ML estimates for materials that may not exist:

We ran ML-r²SCAN+rVV10 on PdC$_4$N$_{10}$H$_{10}$Br$_2$ (P$\bar{1}$, #2) and found that its A$_U$ is 4.1.